Surrogate-model predictions

MgSc2S4(100) (Fd-3m)/OsSi(100) (P213) was studied in surrogate r2SCAN+rVV10, where its work of separation equals 1.47 J/m².
Within surrogate r2SCAN+rVV10, Pm-3m TmAu(110) on Fm-3m ScB12(110) is found to have a work of separation of 3.26 J/m².
Within surrogate r2SCAN+rVV10, Zr5Ge3(10-10) (P63/mcm)/Co2Si(100) (Pnma) is found to have a work of separation of 4.95 J/m².
MnPt(101) (P4/mmm)/Pt(111) (Fm-3m) was studied in surrogate r2SCAN+rVV10, where its work of separation equals 4.37 J/m².
Within surrogate r2SCAN+rVV10, SnO(001) (P4/nmm)/KHgF3(110) (Pm-3m) is found to have a work of separation of 1.09 J/m².
CoSi2(111) (Fm-3m)/TiTc(100) (Pm-3m) was studied in surrogate r2SCAN+rVV10, where its work of separation equals 5.23 J/m².
Ti3AlC(100) (Pm-3m)/HgIn(01-12) (R-3m) was studied in surrogate r2SCAN+rVV10, where its work of separation equals 2.11 J/m².
Cr(100) (Im-3m)/ZrCoBi(100) (F-43m) was studied in surrogate r2SCAN+rVV10 (remark: this method failed a lab check: work of separation), where its work of separation equals 2.3 J/m².
Within surrogate r2SCAN+rVV10, Mo2GaC(0001) (P63/mmc)/SrMg(110) (Pm-3m) is found to have a work of separation of 2.38 J/m².
Within surrogate r2SCAN+rVV10, KCuO2(010) (Cmcm)/Na2O(111) (Fm-3m) is found to have a work of separation of 0.53 J/m².
Within surrogate r2SCAN+rVV10, P63/mmc Ti2GaC(0001) on Fm-3m SnTe(111) (remark: this method failed a lab check: work of separation) is found to have a work of separation of 2.98 J/m².
F-43m HfPdSn(110) on I-42d CuInS2(110) was studied in surrogate r2SCAN+rVV10, where its work of separation equals 1.73 J/m².
Ca2SnO4(010) (Pbam)/BaNiO3(10-10) (P63/mmc) was studied in surrogate r2SCAN+rVV10, where its work of separation equals 1.68 J/m².
Within surrogate r2SCAN+rVV10, Sr2Ta2O7(010) (Cmcm)/Ca3SiO(001) (Pnma) is found to have a work of separation of 1.28 J/m².
ThTe(111) (Pm-3m)/Cu3Au(110) (Pm-3m) was studied in surrogate r2SCAN+rVV10, where its work of separation equals 3.25 J/m².
Within surrogate r2SCAN+rVV10, Mo2N(100) (I41/amd)/W(111) (Im-3m) is found to have a work of separation of 4.28 J/m².
Within surrogate r2SCAN+rVV10, Li(100) (Im-3m)/LaMg(100) (Pm-3m) is found to have a work of separation of 1.13 J/m².
V2GaC(0001) (P63/mmc)/Ta2N(10-10) (P-31m) was studied in surrogate r2SCAN+rVV10, where its work of separation equals 4.43 J/m².
Within surrogate r2SCAN+rVV10, CuAl2(110) (I4/mcm)/MnPd(110) (P4/mmm) is found to have a work of separation of 3.1 J/m².
MgB2(10-11) (P6/mmm)/BaPd(010) (Cmcm) was studied in surrogate r2SCAN+rVV10, where its work of separation equals 1.23 J/m².
Pm-3m FeNi3(111) on Fm-3m Cu(110) was studied in surrogate r2SCAN+rVV10, where its work of separation equals 3.33 J/m².
Within surrogate r2SCAN+rVV10, AuSn(10-11) (P63/mmc)/YSi2(11-20) (P6/mmm) is found to have a work of separation of 1.6 J/m².
Within surrogate r2SCAN+rVV10, TaN(11-20) (P-62m)/WB(001) (I41/amd) is found to have a work of separation of 2.49 J/m².
Within surrogate r2SCAN+rVV10, Sb2Se3(100) (Pnma)/SrHfO3(001) (Pnma) is found to have a work of separation of 0.57 J/m².
Within surrogate r2SCAN+rVV10, Ce(111) in contact with antifluorite-structured Li2O(110) (remark: this method failed a lab check: a work of adhesion's change between two substrates) is found to have a work of separation of 1.37 J/m².
Fd-3m MgRh2O4(100) on R-3 Ba2BiSbO6(01-12) was studied in surrogate r2SCAN+rVV10, where its work of separation equals 1.58 J/m².
Co(10-10) (P63/mmc)/Co2MnSi(111) (Fm-3m) was studied in surrogate r2SCAN+rVV10, where its work of separation equals 4.49 J/m².
Within surrogate r2SCAN+rVV10, LuS(100) (Fm-3m)/ThRh3(100) (Pm-3m) is found to have a work of separation of 3.28 J/m².
P63/mmc Ti3SiC2(10-12) on Pm-3m PdCu3(110) was studied in surrogate r2SCAN+rVV10, where its work of separation equals 3.12 J/m².
Within surrogate r2SCAN+rVV10, SrSn(001) (Cmcm)/CrB(111) (Cmcm) is found to have a work of separation of 1.78 J/m².
Within surrogate r2SCAN+rVV10, UO2F2(0001) (R-3m)/InP(111)B (F-43m) is found to have a work of separation of 0.26 J/m².
Within surrogate r2SCAN+rVV10, Nb5Ge3(110) (I4/mcm)/Ti2GaN(0001) (P63/mmc) is found to have a work of separation of 4.62 J/m².